According to ML-r²SCAN+rVV10, CsTmHfSe4 (P-1) has a K0 of 28 GPa.